# Values estimated by a neural network for real and hypothetical materials (not simulated directly)

ML-DFT (r2SCAN) run on a-HfO2 with a Cd3Rh metal gate (remark: a learned potential made the glass; this method failed a lab check) finished: effective gate work function φm,eff = 3.84 eV
ML-DFT (r2SCAN) run on La3Ir on amorphous HfSiO4 (remark: a learned potential made the glass; this method failed a lab check) finished: effective gate work function φm,eff = 3.70 eV
ML-DFT (r2SCAN) run on a-Al2O3 with a Ti3Ga metal gate (remark: a learned potential made the glass; this method failed a lab check) finished: effective gate work function φm,eff = 3.80 eV
ML-DFT (r2SCAN) run on a-HfO2 with a crystalline HfN metal gate (remark: a learned potential made the glass; this method failed a lab check) finished: effective gate work function φm,eff = 3.55 eV
ML-DFT (r2SCAN) run on a-HfO2 with a Cu3La metal gate, with 7 interfacial O atoms per nm² (remark: a learned potential made the glass; this method failed a lab check) finished: effective gate work function φm,eff = 3.78 eV
ML-DFT (r2SCAN) run on a-Al2O3 with a PtCr metal gate (remark: a learned potential made the glass; this method failed a lab check) finished: effective gate work function φm,eff = 4.66 eV
ML-DFT (r2SCAN) run on a-HfO2 with a ReZr metal gate, with 2 interfacial O atoms per nm² (remark: a learned potential made the glass; this method failed a lab check) finished: effective gate work function φm,eff = 3.63 eV
ML-DFT (r2SCAN) run on CrAu3 on amorphous ZrO2 (remark: a learned potential made the glass; this method failed a lab check) finished: effective gate work function φm,eff = 4.45 eV
ML-DFT (r2SCAN) run on MoPt on amorphous HfSiO4 (remark: a learned potential made the glass; this method failed a lab check) finished: effective gate work function φm,eff = 4.67 eV
ML-DFT (r2SCAN) run on a-HfO2 with a TcN metal gate (remark: a learned potential made the glass; this method failed a lab check) finished: effective gate work function φm,eff = 4.18 eV
ML-DFT (r2SCAN) run on CuMo on amorphous Al2O3 (remark: a learned potential made the glass; this method failed a lab check) finished: effective gate work function φm,eff = 3.97 eV
ML-DFT (r2SCAN) run on a-HfO2 with a crystalline Zr3NbN4 metal gate, with 4.5 interfacial O atoms per nm² (remark: a learned potential made the glass; this method failed a lab check) finished: effective gate work function φm,eff = 4.34 eV
ML-DFT (r2SCAN) run on a-HfO2 with an Ir3Cd metal gate, with 7 interfacial O atoms per nm² (remark: a learned potential made the glass; this method failed a lab check) finished: effective gate work function φm,eff = 5.46 eV
ML-DFT (r2SCAN) run on a-HfO2 with a Pd3Zr metal gate (remark: a learned potential made the glass; this method failed a lab check) finished: effective gate work function φm,eff = 4.17 eV
ML-DFT (r2SCAN) run on Au3Hf on amorphous Al2O3 with 4.5 O/nm² between them (remark: a learned potential made the glass; this method failed a lab check) finished: effective gate work function φm,eff = 4.95 eV
ML-DFT (r2SCAN) run on a-ZrO2 with a Tl3Nb metal gate, with 2 interfacial O atoms per nm² (remark: a learned potential made the glass; this method failed a lab check) finished: effective gate work function φm,eff = 4.20 eV
ML-DFT (r2SCAN) run on crystalline B3Rh on amorphous HfO2 with 2 O/nm² between them (remark: a learned potential made the glass; this method failed a lab check) finished: effective gate work function φm,eff = 4.26 eV
ML-DFT (r2SCAN) run on a-Al2O3 with a BaIr metal gate (remark: a learned potential made the glass; this method failed a lab check) finished: effective gate work function φm,eff = 3.29 eV
ML-DFT (r2SCAN) run on crystalline W3Zn on amorphous HfO2 (remark: a learned potential made the glass; this method failed a lab check) finished: effective gate work function φm,eff = 3.98 eV
ML-DFT (r2SCAN) run on Cu3Mo on amorphous Al2O3 (remark: a learned potential made the glass; this method failed a lab check) finished: effective gate work function φm,eff = 4.04 eV
ML-DFT (r2SCAN) run on a-ZrO2 with a crystalline HfTiN2 metal gate, with 4.5 interfacial O atoms per nm² (remark: a learned potential made the glass; this method failed a lab check) finished: effective gate work function φm,eff = 4.30 eV
ML-DFT (r2SCAN) run on a-ZrO2 with a crystalline Hf3TaC4 metal gate (remark: a learned potential made the glass; this method failed a lab check) finished: effective gate work function φm,eff = 4.00 eV
ML-DFT (r2SCAN) run on a-HfO2 with a crystalline Zr3WN4 metal gate (remark: a learned potential made the glass; this method failed a lab check) finished: effective gate work function φm,eff = 3.95 eV
ML-DFT (r2SCAN) run on a-ZrO2 with a LaSb metal gate, with 2 interfacial O atoms per nm² (remark: a learned potential made the glass; this method failed a lab check) finished: effective gate work function φm,eff = 3.70 eV
ML-DFT (r2SCAN) run on a-Al2O3 with a TiTa metal gate (remark: a learned potential made the glass; this method failed a lab check) finished: effective gate work function φm,eff = 3.75 eV
ML-DFT (r2SCAN) run on Sc3Mo on amorphous SiO2 (remark: a learned potential made the glass; this method failed a lab check) finished: effective gate work function φm,eff = 3.29 eV
ML-DFT (r2SCAN) run on crystalline V3MoN4 on amorphous ZrO2 (remark: a learned potential made the glass; this method failed a lab check) finished: effective gate work function φm,eff = 3.83 eV
ML-DFT (r2SCAN) run on a-ZrO2 with a crystalline Cu3Ir metal gate (remark: a learned potential made the glass; this method failed a lab check) finished: effective gate work function φm,eff = 4.53 eV
ML-DFT (r2SCAN) run on a-Al2O3 with a CdGa metal gate (remark: a learned potential made the glass; this method failed a lab check) finished: effective gate work function φm,eff = 3.85 eV
ML-DFT (r2SCAN) run on a-HfO2 with a crystalline Nb3AlN4 metal gate (remark: a learned potential made the glass; this method failed a lab check) finished: effective gate work function φm,eff = 4.03 eV
ML-DFT (r2SCAN) run on a-HfSiO4 with a Mg3Zr metal gate (remark: a learned potential made the glass; this method failed a lab check) finished: effective gate work function φm,eff = 3.66 eV
ML-DFT (r2SCAN) run on a-HfO2 with a CoMn metal gate, with 2 interfacial O atoms per nm² (remark: a learned potential made the glass; this method failed a lab check) finished: effective gate work function φm,eff = 4.42 eV